Rough figures, taken from calculations and perturbed at random.

[approximate hybrid DFT (HSE06)] The (2+/+) level's depth below the conduction band minimum for a carbon–sodium defect pair (C<sub>O</sub>–Na<sub>i</sub>) in alpha-quartz SiO<sub>2</sub> (remark: C_O–Na_i(+2) may not be converged; C_O–Na_i(+1) is lower with its parts further apart) is about 6.2 eV.
For a rhenium–selenium defect pair (Re<sub>Mo</sub>–Se<sub>S</sub>) in molybdenite (MoS<sub>2</sub>) (P6<sub>3</sub>/mmc), the (+/0) level's depth below the conduction band minimum at the approximate hybrid DFT (HSE06) level of theory is 0.64 eV.
Q: What is the approximate hybrid DFT (HSE06) (-/2-) level's depth below the conduction band minimum for As on C's site next to P on C's site in C (Fd-3m) (remark: As_C–P_C(-1) has rearranged away from the named sites; the host may rearrange around As_C–P_C(-1); As_C–P_C(-2) has rearranged away from the named sites; the host may rearrange around As_C–P_C(-2))? A: about 0.19 eV.
In the approximate hybrid DFT (HSE06) description of an oxygen–vacancy defect pair (O<sub>S</sub>–V<sub>Mo</sub>) in 2H-MoS<sub>2</sub> (P6<sub>3</sub>/mmc), the (-/2-) level's depth below the conduction band minimum is about 0.5 eV.
Estimated (+/0) level's depth below the conduction band minimum for a phosphorus–vacancy defect pair (P<sub>In</sub>–V<sub>In</sub>) in zinc-blende InP (remark: P_In–v_In(+1) can rearrange into a lower defect; P_In–v_In can rearrange into a lower defect) (approximate hybrid DFT (HSE06)): about 1.72 eV.
Modelling a carbon–vacancy defect pair (C<sub>Al</sub>–V<sub>Al</sub>) in α-Al<sub>2</sub>O<sub>3</sub> (R-3c) with approximate hybrid DFT (HSE06), one finds that the (+/0) level's depth below the conduction band minimum is 6.93 eV.
Note on a niobium–nitrogen defect pair (Nb<sub>Hf</sub>–N<sub>i</sub>) in baddeleyite-type HfO<sub>2</sub> (remark: Nb_Hf–N_i can rearrange into a lower defect): (4+/3+) level's depth below the conduction band minimum with approximate hybrid DFT (HSE06) is about 4.0 eV.
